# Approximate values from a learned model for materials that may not exist (not simulated directly)

Y7Si5Ge35Mo11Ru7 [P3m1] / ML-r2SCAN meta-GGA / E_form: -0.37 eV per atom
PtAlCrS4 [C2/m] / ML-r2SCAN+rVV10 / E_form: -0.89 eV per atom
Ba2Ir2Si2B [C2/m] / ML-r2SCAN meta-GGA / E_form: -0.75 eV per atom
MgB3O(PO4)3 [P21/m] / ML-r2SCAN+U / E_form: -2.61 eV per atom